ML estimates for materials that may not exist (not simulated directly):

We ran ML-DFT-r2SCAN on Zr$_4$IrAu intermetallic [P4/mmm] and found that its predicted E$_g$ is 0.0 eV.
When Ag$_8$Ru$_8$O$_{27}$ (silver ruthenium oxide) [R3m] is calculated with ML-DFT-r2SCAN, the predicted E$_g$ is 0.0 eV.
When Y$_3$Ir$_3$Al intermetallic [Cmcm] is calculated with ML-DFT-r2SCAN, the predicted E$_g$ is 0.0 eV.
We ran ML-r²SCAN+rVV10 on ZnAuNb$_2$ intermetallic [P2$_1$/m] and found that its predicted E$_g$ is 0.0 eV.